Rough figures, taken from calculations and perturbed at random

formula; space group; system; method; remark; result
monoclinic hafnium dioxide; -; (F_O + Zr_Hf) complex; approximate HSE06; -; ε(0/1-) − Ev 5.36 eV
zinc-blende gallium(III) arsenide; -; (Te_As + H_i) complex; approximate HSE06; -; binding energy (Te_As^1+ + H_i^1- -> (Te_As-H_i)^0, energy released on pairing) 0.46 eV
c-boron nitride; -; (Si_B + V_B) complex; approximate HSE06; -; binding energy (Si_B^1+ + V_B^1- -> (Si_B-V_B)^0, energy released on pairing) 1.88 eV
LiTaO3; R3c; Zn migration by the interstitial mechanism, rhombohedral, charge +2; approximate r2SCAN; -; E_mig within the (0 0 1) plane 1.76 eV
TiSi2; Fddd; Ni migration by the vacancy mechanism, C54, on Ti's site, paired with a vacancy of Ti; approximate r2SCAN; -; ΔEm ([1 1 0] direction) 4.24 eV
α-aluminium oxide; R-3c, #167; (Ca_Al + F_O) complex; approximate HSE06; -; binding energy (n-type limit, EF = Ec, energy released on pairing) 0.54 eV
LaAlO3 (lanthanum aluminum oxide); R-3c, #167; interstitial bromine diffusion, rhombohedral, q=+1; approximate HSE06; -; migration barrier for 3D diffusion 1.78 eV
MoS2 (molybdenum(IV) sulfide); P63/mmc, #194; interstitial oxygen diffusion, bulk 2H, q=0; approximate r2SCAN; -; E_mig within the (0 0 1) plane 1.61 eV
ordered Hf0.5Zr0.5O2; Pc, #7; (La_Hf + Ta_Hf) complex, alloy in an ordered configuration; approximate HSE06; some electrons of La_Hf–Ta_Hf(-3) may be the host's own; Ec − ε(2-/3-) 0.5 eV
hexagonal lanthanum(III) oxide; -; (F_O + Sr_La) complex; approximate HSE06; -; ε(0/2-) − Ev 5.1 eV
rutile stannic oxide; P42/mnm, #136; (Ga_Sn + V_O) complex; approximate HSE06; -; binding energy (EF = Ev + Eg/2, energy released on pairing) 1.17 eV
diamond cubic Si; Fd-3m; Bi on Si's site next to a vacancy of Si; approximate HSE06; -; binding energy (EF = Ev + Eg/2, energy released on pairing) 1.81 eV
InGaZnO4 (IGZO); P2/m, #10; W_In center, alloy in an ordered configuration; approximate HSE06; W_In(+3) may not be converged; ε(3+/2+) − Ev 2.21 eV
argutite (germanium oxide); -; (V_O + H_i) complex; approximate HSE06; "the atom fills the vacancy; at or just beyond a band edge in HSE06"; ε(1+/1-) − Ev 3.26 eV
4H-SiC; P63mc; B on C's site next to P on Si's site; approximate HSE06; -; binding energy (B_C^1- + P_Si^1+ -> (B_C-P_Si)^0, energy released on pairing) 1.24 eV
anatase titania; I41/amd, #141; (N_O + Y_Ti) complex; approximate HSE06; "N_O–Y_Ti(+6) may not be converged; N_O–Y_Ti(+4) has rearranged away from the named sites; N_O–Y_Ti(+4) may not be converged; the host may rearrange around N_O–Y_Ti(+4); the host may rearrange around N_O–Y_Ti(+6)"; ε(6+/4+) − Ev 1.34 eV
Si3N4 (silicon nitride); P63/m, #176; interstitial phosphorus diffusion, β-phase, q=-1; approximate r2SCAN; -; ΔEm ([0 0 1] direction) 0.95 eV
baddeleyite (zirconium oxide); -; (Cl_O + V_O) complex; approximate HSE06; -; ε(0/1-) − Ev 5.37 eV
ZnTe; F-43m; N on Te's site next to a vacancy of Te; approximate HSE06; "the host may rearrange around N_Te–v_Te(-1); N_Te–v_Te can rearrange into a lower defect; v_Te can rearrange into a lower defect"; binding energy (N_Te^1- + V_Te^0 -> (N_Te-V_Te)^1-, energy released on pairing) 0.65 eV
zinc-blende SiGe; F-43m; Ga on Si's site next to Ga on Si's site, an ordered alloy; approximate HSE06; -; binding energy (Ga_Si^1- + Ga_Si^1- + 2 h⁺ -> (Ga_Si-Ga_Si)^0, energy released on pairing) 0.58 eV
diamond-cubic Ge; Fd-3m; Ga on Ge's site next to In on Ge's site; approximate HSE06; -; binding energy (neutral pair from neutral constituents, energy released on pairing) 0.27 eV
wurtzite GaN; P63mc; Be on Ga's site next to Mg on Ga's site; approximate HSE06; the host may rearrange around Be_Ga–Mg_Ga(+1); ε(1+/1-) − Ev 0.65 eV
cubic diamond (carbon); -; (Be_C + Si_C) complex; approximate HSE06; -; binding energy (neutral pair from neutral constituents, energy released on pairing) 3.14 eV
zinc-blende indium(III) phosphide; F-43m, #216; (C_P + C_P) complex; approximate HSE06; -; binding energy (EF = Ev + Eg/2, energy released on pairing) 0.18 eV
Y2O3 (yttrium(III) oxide); Ia-3, #206; interstitial vanadium diffusion, bixbyite, q=+2, unpaired electrons: 3; approximate HSE06; -; migration barrier for 3D diffusion 2.3 eV
2H-WSe2; P63/mmc; N on Se's site next to P on Se's site; approximate HSE06; -; binding energy (N_Se^0 + P_Se^1- -> (N_Se-P_Se)^1-, energy released on pairing) -0.23 eV
2H-aluminum nitride; -; (Be_Al + Hf_Al) complex; approximate HSE06; -; binding energy (Be_Al^0 + Hf_Al^1+ -> (Be_Al-Hf_Al)^1+, energy released on pairing) 0.24 eV
α-quartz silicon dioxide; P3221, #154; (C_Si + O_i) complex; approximate HSE06; C_Si–O_i(-2) is lower with its parts further apart; ε(0/2-) − Ev 4.88 eV
ZrSiO4 (zirconium orthosilicate); I41/amd, #141; (H_i + H_i) complex; approximate HSE06; -; binding energy (EF = Ev + Eg/2, energy released on pairing) -0.1 eV
CdTe; F-43m; Li migration by the interstitial mechanism, zinc-blende, charge +1; approximate r2SCAN; -; migration barrier for 3D diffusion 0.65 eV
zinc-blende gallium antimonide; -; (Te_Sb + Te_Sb) complex; approximate HSE06; -; binding energy (n-type limit, EF = Ec, energy released on pairing) -0.23 eV
wurtzite zinc(II) oxide; -; (In_Zn + V_Zn) complex; approximate HSE06; -; binding energy (In_Zn^1+ + V_Zn^2- -> (In_Zn-V_Zn)^1-, energy released on pairing) 1.13 eV